Estimates for ideal, clean interfaces

When tetragonal BaNb₄O₆(001) on orthorhombic chromium monoboride (010) is calculated with ML-estimated r2SCAN+rVV10, the work of separation is 4.14 J/m^2.
We ran ML-estimated r2SCAN+rVV10 on P-3m1 La2O3(0001) on Cmc21 Cs2S3(110) and found that its work of separation is 0.35 J/m^2.
We ran ML-estimated r2SCAN+rVV10 on cubic YPd₃(111) on hexagonal nickel antimonide (101̄0) and found that its work of separation is 2.24 J/m^2.
When Cmcm TiSi2(010) on P2/c ScNbO4(010) is calculated with ML-estimated r2SCAN+rVV10 (remark: this method failed a lab check: work of separation), the work of separation is 2.13 J/m^2.
We ran ML-estimated r2SCAN+rVV10 on Fm-3m NaCl(100) on P4/nmm AgLaOS(102) and found that its work of separation is 0.69 J/m^2.
We ran ML-estimated r2SCAN+rVV10 on orthorhombic ruthenium diarsenide (101) on rhombohedral CuRhO₂(011̄2) and found that its work of separation is 2.03 J/m^2.
We ran ML-estimated r2SCAN+rVV10 on hexagonal niobium diselenide (0001) on tetragonal niobium tetratelluride (111) and found that its work of separation is 0.32 J/m^2.
When orthorhombic Na₂PtO₂(011) on orthorhombic disilicon dinitride oxide (110) is calculated with ML-estimated r2SCAN+rVV10, the work of separation is 1.78 J/m^2.
When tetragonal niobium tetratelluride (100) on orthorhombic IrGe(001) is calculated with ML-estimated r2SCAN+rVV10, the work of separation is 1.04 J/m^2.
We ran ML-estimated r2SCAN+rVV10 on tetragonal Zr₅Te₄(110) on tetragonal lutetium orthovanadate (110) (remark: this method failed a lab check: work of separation) and found that its work of separation is 0.78 J/m^2.
We ran ML-estimated r2SCAN+rVV10 on cubic zinc ferrite (100) on tetragonal BaCu₂O₂(001) and found that its work of separation is 1.98 J/m^2.
We ran ML-estimated r2SCAN+rVV10 on cubic lanthanum monoselenide (100) on cubic potassium hexachlorostannate (100) (remark: this method failed a lab check: work of separation) and found that its work of separation is 0.92 J/m^2.
When niobium(110) on top of ditungsten boride (101) is calculated with ML-estimated r2SCAN+rVV10 (remark: this method has passed no lab check, and failed one on pairs that react), the work of separation is 5.41 J/m^2.
When hexagonal palladium silicide (112̄1) on tetragonal pentatantalum trisilicide (101) is calculated with ML-estimated r2SCAN+rVV10, the work of separation is 3.82 J/m^2.
We ran ML-estimated r2SCAN+rVV10 on tetragonal niobium tetratelluride (110) on hexagonal ruthenium(101̄0) and found that its work of separation is 2.45 J/m^2.
When Pna21 CdP2(110) on P2/c GdTaO4(001) is calculated with ML-estimated r2SCAN+rVV10, the work of separation is 0.7 J/m^2.